Estimated by a model fitted to DFT

tetragonal ZnGeP2(100)/cubic K3AuO(100) interface
functional: ML-predicted r2SCAN+rVV10
separation work: 1.3 J/m2